# Learned estimates of DFT results (not first-principles results)

* RbVO2F2 (space group P21/m, monoclinic): ML-r²SCAN shifted to the HSE06 gap α_dir(589 nm) 0 per μm
* Sr3SnO4 (space group Pmn21, orthorhombic): ML-r²SCAN shifted to the HSE06 gap α_dir(589 nm) 0 per μm
* Mg2OBr2 (space group Ibam): ML-r²SCAN+rVV10 shifted to the HSE06 gap α_dir(589 nm) 0 per μm
* WFeGe (space group F-43m): ML-r²SCAN shifted to the HSE06 gap α_dir(589 nm) 11 per μm